Estimated by a model fitted to DFT

According to surrogate r2SCAN, the +1 state of mobile interstitial Fe in rutile GeO2 has a migration barrier of 0.47 eV. According to ML-predicted r2SCAN, H_Si + V_Si complex in the -1 charge state in 4H-SiC has a migration energy of 3.95 eV.